Estimated by a model fitted to DFT

According to ML-r²SCAN+rVV10, R-3m SrSn2As2(0001) on F-43m InP(111)B (remark: this method failed a lab check: work of separation) has a work per unit area to separate the interface into two free surfaces of 0.49 J/m².
At the ML-r²SCAN+rVV10 level, Ni2Si(100) [Pnma] covered by NbAs(001) [I4_1md] shows a work per unit area to separate the interface into two free surfaces of 4.51 J/m².